Surrogate-model predictions

{"formula": "SrTiO3", "case": "Zr interstitial, q = +2, tetragonal", "xc": "ML-estimated HSE06", "long-range migration barrier [eV]": 1.9}
{"formula": "4H-SiC", "case": "I on C's site next to S on C's site", "xc": "ML-HSE06", "remark": "shallow levels aren't counted", "transition level above valence band (0/-1) [eV]": 3}
{"formula": "zinc-blende GaAs", "sg": "F-43m", "case": "F on As's site next to interstitial K", "xc": "surrogate HSE06", "remark": "shallow levels aren't counted", "transition level below conduction band (+3/+1) [eV]": 1.04}
{"formula": "Al2O3", "sg": "C2/m", "case": "+2 state of Ta(i), θ-phase", "xc": "estimated HSE06", "migration barrier [eV]": 1.64}
{"formula": "alpha-quartz SiO2", "case": "Na on the Si site paired with Se on the O site", "xc": "surrogate HSE06", "remark": "shallow levels aren't counted", "E(+1/-1) − E_VBM [eV]": 2.75}
{"formula": "monoclinic ZrO2", "case": "complex of sulfur at an oxygen site and the oxygen vacancy", "xc": "estimated HSE06", "remark": "shallow levels aren't counted", "-1/-2 level relative to the VBM [eV]": 5.13}
{"formula": "diamond cubic Si", "case": "one Mn atom in an interstitial position adjacent to an extra Si atom between lattice sites", "xc": "ML-estimated HSE06", "binding energy for Mn_i(+1) + Si_i(0) → Mn_i–Si_i(+1) [eV]": 2.3}
{"formula": "c-In2O3", "case": "nearest-neighbor pair of germanium in place of one indium atom and beryllium replacing an indium atom", "xc": "estimated HSE06", "charge-neutral pair binding energy [eV]": 1.9}
{"formula": "zircon-type HfSiO4", "case": "nearest-neighbor pair of a Zr atom occupying a Hf site and Sc substituting for Hf", "xc": "ML-HSE06", "remark": "shallow levels aren't counted", "(+1/0) level measured from the valence band maximum [eV]": 0.15}
{"formula": "zinc-blende BAs", "case": "-1 state of Nb_B + V_B complex", "xc": "ML-r2SCAN", "energy barrier for diffusion (excluding formation) [eV]": 3.85}
{"formula": "rock-salt MgO", "case": "nearest-neighbour configuration of the Sn-on-Mg substitution and Sc occupying one Mg site", "xc": "surrogate HSE06", "remark": "shallow levels aren't counted", "+1/0 level relative to the VBM [eV]": 5.88}
{"formula": "polar orthorhombic HfO2", "case": "complex of Se on the O site and a vacant O site", "xc": "estimated HSE06", "pair binding energy at total charge +4 [eV]": 0.55}